# Surrogate-model predictions for known or invented materials

We ran ML-r2SCAN meta-GGA on orthorhombic Sr2Rh2Ge (strontium rhodium germanide) (Fdd2, orthorhombic) and found that its B_0 is 71 GPa.